A fitted model's guesses for possibly hypothetical materials (not simulated directly).

Ba2YNbO6 (C2/m), temperature: 300 | ML-r²SCAN | mean lattice thermal conductivity with one isotope of each element at 300 K by the Boltzmann equation in r2SCAN: 1.87 W/(m K)